Surrogate-model predictions

[surrogate HSE06] alpha-quartz silica, yttrium–vacancy defect pair (YSi–VO) (remark: shallow levels aren't counted): transition level ε(+2/+1) measured from the VBM = 0.04 eV
[ML-estimated HSE06] YF3 [Pnma], N migration by the interstitial mechanism, orthorhombic, charge -1: migration barrier = 0.96 eV